Neural-network predictions for possibly hypothetical materials (not calculations)

formula, space group, theory, ε2 at 1.25 eV excluding the intraband (Drude) term
Sr2Pt4NiSb3, "P-4m2, tetragonal", ML-r²SCAN, 20.3